Surrogate-model predictions

Task: estimate the estimated HSE06 result for the Hf_O-Nb_Hf complex in monoclinic HfO2 (remark: shallow levels aren't counted).
Answer: E(+3/+2) − E_VBM 3.3 eV